Estimated by a model fitted to DFT

We ran ML-predicted r2SCAN+rVV10 on orthorhombic PdS2(001) on top of cubic GaAs(110) and found that its interfacial work of separation is 0.28 J m⁻².
When Pmc21 ScAlN2(100) [wurtzite (11-20)] on Fd-3m ZnGa2O4(111) is calculated with ML-predicted r2SCAN+rVV10, the interfacial work of separation is 3.17 J m⁻².
When hexagonal Tb(0001) on top of tetragonal WSi2(001) is calculated with ML-predicted r2SCAN+rVV10, the interfacial work of separation is 3.72 J m⁻².
When Cmcm NiB(110) on P63/mmc Ti2AlC(0001) is calculated with ML-predicted r2SCAN+rVV10, the interfacial work of separation is 4.87 J m⁻².
We ran ML-predicted r2SCAN+rVV10 on tetragonal TaP(103) on top of cubic ZrO2(110) (remark: this method failed a lab check: work of separation) and found that its interfacial work of separation is 1.21 J m⁻².
We ran ML-predicted r2SCAN+rVV10 on cubic Laves phase MgCu2(110) on top of wurtz-stannite AgCd2GaS4(100) (remark: this method failed a lab check: work of separation) and found that its interfacial work of separation is 1.63 J m⁻².
We ran ML-predicted r2SCAN+rVV10 on the Ir(111)–KTaO3(110) interface (remark: this method failed a lab check: a work of adhesion's change between two substrates) and found that its interfacial work of separation is 1.03 J m⁻².
We ran ML-predicted r2SCAN+rVV10 on the Au(111)–OsB2(110) interface (remark: this method has passed no lab check, and failed one on pairs that react) and found that its interfacial work of separation is 2.42 J m⁻².
We ran ML-predicted r2SCAN+rVV10 on tetragonal Ba2SnO4(001) on top of cubic Mg3NF3(100) and found that its interfacial work of separation is 2.03 J m⁻².
When orthorhombic ScSi(111) on top of cubic MgAg(100) is calculated with ML-predicted r2SCAN+rVV10, the interfacial work of separation is 1.94 J m⁻².
When cubic YZn(100) on top of B2 ThTe(111) is calculated with ML-predicted r2SCAN+rVV10, the interfacial work of separation is 2.15 J m⁻².
We ran ML-predicted r2SCAN+rVV10 on trigonal Ti3O(0001) on top of trigonal BaMg2As2(0001) (remark: this method failed a lab check: work of separation) and found that its interfacial work of separation is 1.81 J m⁻².
We ran ML-predicted r2SCAN+rVV10 on Fm-3m Al(110) on R3m MoS2(0001) (remark: this method failed a lab check: work of separation) and found that its interfacial work of separation is 0.64 J m⁻².
When C2/m Nb6C5(110) on I4/m Ga2Te5(100) is calculated with ML-predicted r2SCAN+rVV10 (remark: this method failed a lab check: work of separation), the interfacial work of separation is 2.09 J m⁻².
When Fe2P-type Pd2Si(0001) on top of hexagonal Nb3S4(11-20) is calculated with ML-predicted r2SCAN+rVV10, the interfacial work of separation is 1.31 J m⁻².
We ran ML-predicted r2SCAN+rVV10 on orthorhombic LaRh(010) on top of cubic HfN(100) and found that its interfacial work of separation is 1.48 J m⁻².
When cubic ZrN(100) on top of tetragonal FePt(001) is calculated with ML-predicted r2SCAN+rVV10, the interfacial work of separation is 2.61 J m⁻².
We ran ML-predicted r2SCAN+rVV10 on trigonal MgCl2(0001) on top of hexagonal YCuO2(11-20) and found that its interfacial work of separation is 0.35 J m⁻².
We ran ML-predicted r2SCAN+rVV10 on Fm-3m Ca(100) on Pm-3m CsPbCl3(100) (remark: this method failed a lab check: work of separation) and found that its interfacial work of separation is 0.92 J m⁻².
When L12 Ni3Si(100) on top of tetragonal CoPt(001) is calculated with ML-predicted r2SCAN+rVV10, the interfacial work of separation is 4.5 J m⁻².
We ran ML-predicted r2SCAN+rVV10 on hexagonal Dy(10-10) on top of cubic ScPt3(100) and found that its interfacial work of separation is 4.29 J m⁻².
When hexagonal TiSe(10-10) on top of body-centered cubic Li(110) is calculated with ML-predicted r2SCAN+rVV10, the interfacial work of separation is 1.23 J m⁻².
When orthorhombic Y3Ge5(011) on top of cubic SrPd2(100) is calculated with ML-predicted r2SCAN+rVV10, the interfacial work of separation is 2.57 J m⁻².
When cubic Fe4N(110) on top of tetragonal CoSn2(110) is calculated with ML-predicted r2SCAN+rVV10, the interfacial work of separation is 3.55 J m⁻².
When Fm-3m LiCl(100) on P4/nmm SnO(001) is calculated with ML-predicted r2SCAN+rVV10, the interfacial work of separation is 0.21 J m⁻².
When orthorhombic CoB(001) on top of bct In(110) is calculated with ML-predicted r2SCAN+rVV10, the interfacial work of separation is 2.56 J m⁻².
When the Pt(111)–Zr-terminated ZrB2(0001) interface is calculated with ML-predicted r2SCAN+rVV10 (remark: this method has passed no lab check, and failed one on pairs that react), the interfacial work of separation is 6.05 J m⁻².
We ran ML-predicted r2SCAN+rVV10 on hexagonal Ti2AlC(0001) on top of A15 Nb3Au(100) and found that its interfacial work of separation is 4.45 J m⁻².
We ran ML-predicted r2SCAN+rVV10 on cubic NiMnSb(110) on top of orthorhombic LaYO3(100) (remark: this method failed a lab check: work of separation) and found that its interfacial work of separation is 1.95 J m⁻².
We ran ML-predicted r2SCAN+rVV10 on B1 MgO(100) on top of cubic InSb(110) and found that its interfacial work of separation is 0.27 J m⁻².
When orthorhombic PtGe2(110) on top of hexagonal WSe2(0001) is calculated with ML-predicted r2SCAN+rVV10 (remark: this method failed a lab check: work of separation), the interfacial work of separation is 0.33 J m⁻².
We ran ML-predicted r2SCAN+rVV10 on Fm-3m TaN(100) on Pm-3m ZrIr3(100) and found that its interfacial work of separation is 4.46 J m⁻².